Machine-learning estimates, not calculations

## 4H-silicon carbide (P6₃mc), interstitial vanadium diffusion, net charge 0
estimated HSE06 results
migration barrier: 2.83 eV